A fitted model's guesses for materials that may not exist (not simulated directly):

We ran ML-DFT-r2SCAN on ScHf2As [P4_2/mmc] and found that its ΔH_f is -0.6 eV/atom. When AgMg(110) on a corundum-structured alumina(01−12) substrate is calculated with ML-r2SCAN+rVV10 (remark: this method failed a lab check), the interfacial work of separation is 1.2 J/m². When the (101) surface of KLi2BO3 [P2_12_12] is calculated with ML-r2SCAN+rVV10, the surface energy is 0.7 J/m². We ran ML-RPBE on the (114) surface of Ba2Cu3GaSn4 [P-4m2] and found that its work function is 3.5 eV. We ran ML-r2SCAN+rVV10 with HSE06 band edges on 1L titanium trisulfide supported on dicalcium nitride (remark: this method failed a lab check) and found that its barrier height Φ_Bn is 0.1 eV. We ran ML-r2SCAN+U on AgLiMnCl4 [Imma] and found that its estimated energy band gap is 3.5 eV. When Hf0.83Pb0.12Ta0.05Ox glass is calculated with ML-r2SCAN+rVV10 (remark: a learned potential made the glass), the E_form is -3.5 eV/atom. We ran ML-DFT-r2SCAN on Nb3N2 [I4/mmm] and found that its estimated energy band gap is 0.0 eV. We ran ML-DFT-HSE06 on Rb2CdIn4O14·2H2O [P-1] and found that its optical dielectric constant is 2.8. We ran ML-DFT-r2SCAN on the (212) surface of Co3Ni3Al2 [P4/mmm] and found that its surface energy is 2.4 J/m². When CoMoRh4 [Pmmm] is calculated with ML-DFT-r2SCAN, the bulk modulus B is 260 GPa. We ran ML-DFT-r2SCAN on a Mg2La contact on SiGe(100) and found that its energy per unit interface area is -0.7 J/m². We ran ML-r2SCAN with HSE06 band edges on a ruthenium diboride contact on c-BN(110) (remark: this method failed a lab check) and found that its barrier height Φ_Bn is 2.8 eV. We ran ML-r2SCAN+rVV10 on amorphous P15Te52Se33 (remark: a learned potential made the glass) and found that its mass per unit volume is 4.9 g/cm³. We ran ML-DFT-r2SCAN on Y2ScAl2Ga4Ge6 [Immm] and found that its ΔH_f is -0.4 eV/atom. We ran ML-DFT-r2SCAN on the Mg3Au/a-ZrO2 interface, with 4.5 interfacial O atoms per nm² (remark: a learned potential made the glass) and found that its rigid work of separation is 3.5 J/m².